## monolayer ZrSe2 on Fe(110)
ML-r2SCAN+rVV10 with HSE06 band edges results
remark: this method failed a lab check
electron barrier: 0.3 eV

## Rh(100)/ML SnO junction
ML-r2SCAN+rVV10 with HSE06 band edges results
remark: this method failed a lab check
electron barrier: 2.1 eV

## CuZn(110)/ML PdS2 junction
ML-r2SCAN+rVV10 with HSE06 band edges results
remark: this method failed a lab check
electron barrier: 0.6 eV

## Sn(101)/ML MoSi2N4 junction
ML-r2SCAN+rVV10 with HSE06 band edges results
remark: this method failed a lab check
electron barrier: 0.4 eV

## In(001)/ML SnS junction
ML-r2SCAN+rVV10 with HSE06 band edges results
remark: this method failed a lab check
electron barrier: 0.8 eV

## Cu(111)/ML ZrNCl junction
ML-r2SCAN+rVV10 with HSE06 band edges results
remark: this method failed a lab check
electron barrier: 0.2 eV

## NiAl(110)/ML α-In2Se3 (tetrahedral In down) junction
ML-r2SCAN+rVV10 with HSE06 band edges results
remark: this method failed a lab check
electron barrier: 0.6 eV

## Pd(110)/ML BiOBr junction
ML-r2SCAN+rVV10 with HSE06 band edges results
remark: this method failed a lab check
electron barrier: -0.2 eV

## monolayer SnS on Ru(0001)
ML-r2SCAN+rVV10 with HSE06 band edges results
remark: this method failed a lab check
electron barrier: 0.8 eV

## MoSi2(110)/ML InSe junction
ML-r2SCAN+rVV10 with HSE06 band edges results
remark: this method failed a lab check
electron barrier: 0.2 eV

## monolayer MoSSe (S side down) on Ru(10-10)
ML-r2SCAN+rVV10 with HSE06 band edges results
remark: this method failed a lab check
electron barrier: 0.7 eV

## Ti2CCl2/ML WSSe (S side down) junction
ML-r2SCAN+rVV10 with HSE06 band edges results
remark: this method failed a lab check
electron barrier: 0.7 eV

## W(110)/ML MoS2 junction
ML-r2SCAN+rVV10 with HSE06 band edges results
remark: this method failed a lab check
electron barrier: 0.8 eV

## ZrSiTe/ML ZrSe2 junction
ML-r2SCAN+rVV10 with HSE06 band edges results
remark: this method failed a lab check
electron barrier: 0.3 eV

## NbN(100)/ML PtTe2 junction
ML-r2SCAN+rVV10 with HSE06 band edges results
remark: this method failed a lab check
electron barrier: 0.6 eV

## Hf(10-10)/ML MoSSe (Se side down) junction
ML-r2SCAN+rVV10 with HSE06 band edges results
remark: this method failed a lab check
electron barrier: 0.9 eV

## monolayer HfSe2 on Ni(111)
ML-r2SCAN+rVV10 with HSE06 band edges results
remark: this method failed a lab check
electron barrier: 0.2 eV

## Pt(111)/ML SnSe junction
ML-r2SCAN+rVV10 with HSE06 band edges results
remark: this method failed a lab check
electron barrier: 0.9 eV

## NiAl(110)/ML PtTe2 junction
ML-r2SCAN+rVV10 with HSE06 band edges results
remark: this method failed a lab check
electron barrier: 0.9 eV

## As(0001)/ML PdS2 junction
ML-r2SCAN+rVV10 with HSE06 band edges results
remark: this method failed a lab check
electron barrier: 0.5 eV

## AuAl2(111)/ML PtTe2 junction
ML-r2SCAN+rVV10 with HSE06 band edges results
remark: this method failed a lab check
electron barrier: 0.8 eV

## Cd(10-10)/ML BiOCl junction
ML-r2SCAN+rVV10 with HSE06 band edges results
remark: this method failed a lab check
electron barrier: -0.3 eV

## monolayer PdSe2 on MoSi2(110)
ML-r2SCAN+rVV10 with HSE06 band edges results
remark: this method failed a lab check
electron barrier: 0.8 eV

## monolayer SnO on Cu(100)
ML-r2SCAN+rVV10 with HSE06 band edges results
remark: this method failed a lab check
electron barrier: 1.6 eV